Source of all values: a machine-learned model estimating the named method's output, not calculations or measurements. Some random noise has been added.

The ML-HSE06 trap binding energy (last interstitial only, all species neutral, positive if trapped) for an interstitial Mn atom bound to a monovacancy with one Al substituted in its first shell in Ge (Fd-3m) is 3.2 eV.
Going by ML-HSE06, the pair binding energy (neutral charge states, negative if unbound) for the nearest-neighbour configuration of Br on the Si sublattice and one Sb atom in place of a host Si atom in Si should be 1.0 eV.
As for the defect in germanium made by adding interstitial Ti to a single N3V defect, the sequential binding energy (energy with which the preformed neutral cluster holds one further neutral interstitial) with ML-HSE06 comes out at 4.3 eV.
In the case of Ru at a site normally held by Ge next to the N_Ge substitutional defect in Ge (Fd-3m), the pair binding energy (energy of the isolated neutral defects minus that of the neutral pair) from ML-HSE06 is 1.43 eV.
Turning to the defect in silicon made by adding Fe at an interstitial site to a dopant-vacancy complex of composition B3V (remark: all defects neutral), the ML-HSE06 binding energy of the added interstitial amounts to 2.94 eV.
For a system consisting of one B atom in an interstitial position paired with N at a site normally held by Si at nearest-neighbour distance in SiGe, ordered as zinc blende (the real alloy is random), the ML-HSE06 pairing energy (isolated neutral defects minus neutral pair, positive if bound) is about 3.7 eV.
The ML-HSE06 prediction for the interstitial trapping energy (energy before capture minus energy after, neutral charge states throughout) of Si (Fd-3m) containing Pd at an interstitial site attached to the AlV complex is 3.40 eV.
Modelling the defect in Si made by adding interstitial N to a vacant site bordered by four Ge in substitutional positions with ML-HSE06, one finds that the trapping energy (energy released when the neutral cluster binds one more neutral interstitial) is 2.7 eV.
ML-HSE06 predicts the interstitial detachment energy (cost of moving the added interstitial far from the cluster, all species neutral) for the defect in Ge (Fd-3m) made by adding an interstitial Ta atom to the Be3V complex to be about 2.8 eV.
Checked the ML-HSE06 defect-defect binding energy for one B atom in place of a host Si atom as a nearest neighbour of the Fe_i defect in SiGe (remark: all defects neutral) and got 1.3 eV.
The ML-HSE06 result for the binding energy (separated minus paired, all defects neutral) of substitutional Ru on the Ge site and Sb on the Ge sublattice on neighbouring sites in germanium is 1.07 eV.
For Ta at an interstitial site immediately neighbouring the S_Ge substitutional defect in SiGe (F-43m), ML-HSE06 gives the neutral complex binding energy as about 1.5 eV.
